Surrogate-model predictions

Task: estimate the estimated r2SCAN+rVV10 result for NbIr3(111) on scandium dodecaboride (111).
Answer: ideal work of separation (W_sep) 5.99 J/m2

Task: estimate the estimated r2SCAN+rVV10 result for LaRh(010) on copper antimony disulfide (001) (remark: this method failed a lab check: work of separation).
Answer: ideal work of separation (W_sep) 1.71 J/m2

Task: estimate the estimated r2SCAN+rVV10 result for cesium(110) on barium bismuthate (010) (remark: this method failed a lab check: work of separation).
Answer: ideal work of separation (W_sep) 1.1 J/m2

Q: What does estimated r2SCAN+rVV10 give for the zirconium monosilicide (210)/tin(100) interface (remark: this method has passed no lab check, and failed one on pairs that react)?
A: The separation work is 1.64 J/m2.

Q: What does estimated r2SCAN+rVV10 give for Fd-3m LuRh2(110) on P63/mmc Ti2InN(0001)?
A: The ideal work of separation (W_sep) is 4.76 J/m2.

Task: estimate the estimated r2SCAN+rVV10 result for Ti5Te4(100) on bismuth oxyselenide (112) (remark: this method failed a lab check: work of separation).
Answer: ideal work of separation (W_sep) 0.37 J/m2

Q: What does estimated r2SCAN+rVV10 give for tantalum arsenide (001) on nickel monosilicide (001)?
A: The ideal work of separation (W_sep) is 4.47 J/m2.

Task: estimate the estimated r2SCAN+rVV10 result for yttrium monosilicide (010) on magnesium silicide (110) (remark: this method failed a lab check: work of separation).
Answer: ideal work of separation (W_sep) 1.73 J/m2

Task: estimate the estimated r2SCAN+rVV10 result for tungsten mononitride (10-10) on NdPt2(111).
Answer: ideal work of separation (W_sep) 2.4 J/m2

Task: estimate the estimated r2SCAN+rVV10 result for molybdenum monoboride (001) on rhombohedral barium titanate (11-20) (remark: this method failed a lab check: work of separation).
Answer: ideal work of separation (W_sep) 1.33 J/m2

Task: estimate the estimated r2SCAN+rVV10 result for tungsten disilicide (101) on SrCuAs(0001) (remark: this method failed a lab check: work of separation).
Answer: ideal work of separation (W_sep) 1.23 J/m2

Q: What does estimated r2SCAN+rVV10 give for Fm-3m SnTe(110) on F-43m InSb(100)?
A: The ideal work of separation (W_sep) is 0.48 J/m2.

Q: What does estimated r2SCAN+rVV10 give for Pa-3 RuTe2(100) on P-4m2 HgCdTe2(112) [zincblende (110)]?
A: The ideal work of separation (W_sep) is 0.69 J/m2.

Q: What does estimated r2SCAN+rVV10 give for Pm-3m BaMoO3(100) on I4/mcm Ni2B(101)?
A: The ideal work of separation (W_sep) is 2.29 J/m2.

Q: What does estimated r2SCAN+rVV10 give for nickel diantimonide (010) on CaZnF4(101) (remark: this method failed a lab check: work of separation)?
A: The ideal work of separation (W_sep) is 0.41 J/m2.

Q: What does estimated r2SCAN+rVV10 give for Nb3Pt(100) on A15 tungsten(100)?
A: The ideal work of separation (W_sep) is 6.75 J/m2.

Q: What does estimated r2SCAN+rVV10 give for hafnium(10-11) on praseodymium scandate (100) (remark: this method failed a lab check: work of separation)?
A: The ideal work of separation (W_sep) is 2.4 J/m2.